Estimates, from a fitted model

ML-estimated fundamental band gap [eV]:
P-6m2 Ga0.75B0.25N 3.69
PbI4 1.64
MgGeAsP 1.85
Sr₅In₄Te₄S₇ 2.12
Ba₂ZnTeO₆ 3.66
Cs₂SnI₄.₁Cl₁.₉ 1.67
Li₀.₈Na₀.₂O₄Re 3.97
Cs₀.₉Rb₀.₁TbCdTe₃ 1.76
KScTe₂ 1.67
Sr₂ZnP₂ 1.68
Rb₂Ba₉Mg₃Sb₂S₁₆ 2.65
NdMgAsS 1.77
Sn0.28Te0.36Pb0.72Se0.64 0.10
Imma PdAlS₁₄ 1.82
Zn4P1.9Li0.1O9 5.59
Nd₁₂BWBr₃O₂₁ 3.84
Ba2As1.68Bi0.32S5 1.84
Cs₀.₈Rb₁.₂HgSe₂H₄O₂ 2.33
Sr₆Be₂Ag₁₂B₆O₂₃ 2.55
IF 2.18
CaMnSF 2.18
K₃LaP₂O₈ 7.59
Ca₀.₉₉Mg₀.₀₁Cu₃Ti₄O₁₂ 1.61
HoTlW2O8 3.65
Cu₂SnO₄ 1.96
Co(BrO3)2 3.73
ZnTeH₅PC 2.57
Lu₂PbMnO₆ 1.71
MgAsO 1.95
LiYSe2O6 5.11
La₂IO₂F 4.86
I4/mcm AgSe 0.79